Surrogate-model predictions

ML-predicted r²SCAN predicts that V_As-mediated P_As diffusion in GaAs (gallium arsenide) (q=+3) has a migration barrier of 1.99 eV.